Within an ML model of the study of adsorption in HSE06 (starting from r2SCAN's structures), the (010) surface of Ba2HfB2O9 [Cmc21] is found to have a CO adsorption energy (HSE06) of -0.49 eV.
Within ML-RPBE, the Zr₅NbC₅(110) surface [C2/m] is found to have a ΔE_CO* (RPBE) of -2.68 eV.